Machine-learning estimates, not calculations

formula  symmetry  case  method  result
alpha-aluminum oxide  No. 167  pair made of zinc on the aluminum site and tin on the aluminum site (Zn_Al–Sn_Al)  surrogate HSE  binding energy (positive if they attract) (Sn_Al(+1) + Zn_Al(-1) → Sn_Al–Zn_Al(0)) 0.63 eV
monoclinic IGZO  No. 10  pair made of hafnium on the zinc site and cadmium on the zinc site (Hf_Zn–Cd_Zn), modeled as an ordered alloy  surrogate HSE  binding energy (positive if they attract) (Fermi level at the valence band's top) -0.08 eV
cubic carbon  No. 227  pair made of an antimony substitutional and a silver substitutional (Sb_C–Ag_C)  ML-HSE  binding energy (positive if they attract) (Fermi level at mid-gap) 3.66 eV
BN  F-43m  F on N's site next to O on N's site  ML-predicted HSE  binding energy (positive if they attract) (F_N(0) + O_N(-1) → F_N–O_N(-1)) 2.17 eV
sinoite (disilicon dinitride oxide)  -  pair made of interstitial fluorine and aluminum on the silicon site (F_i–Al_Si)  estimated HSE  binding energy (positive if they attract) (Al_Si(-1) + F_i(0) → Al_Si–F_i(-1)) 0.54 eV
monoclinic hafnia  No. 14  pair made of interstitial nickel and scandium on the hafnium site (Ni_i–Sc_Hf)  ML-predicted HSE  binding energy (positive if they attract) (between neutral defects) 3.34 eV
3C-silicon carbide  -  Co_i migration, q=0  ML-estimated r²SCAN  migration barrier 1.79 eV
wurtzite gallium nitride  -  pair made of interstitial nickel and yttrium on the gallium site (Ni_i–Y_Ga)  ML-HSE  binding energy (positive if they attract) (between neutral defects) 0.21 eV